Rough figures, taken from calculations and perturbed at random

Formula, Space group, Case, Method, Remark, Result
hexagonal La2O3, No. 164, H(i)–Zr(La) pair, approximate HSE06, a level of Zr_La(0) may be missing, binding energy (positive if they attract) (between neutral defects) 3.41 eV
baddeleyite (ZrO2), -, Sr(Zr)–Ca(Zr) pair, approximate HSE06, the host may rearrange around Ca_Zr–Sr_Zr(+1); a lower state of Ca_Zr–Sr_Zr(+1) may be missing; the host may rearrange around Ca_Zr(0); the host may rearrange around Sr_Zr(+2), binding energy (positive if they attract) (Fermi level at the host's own trapped hole's level) 1.44 eV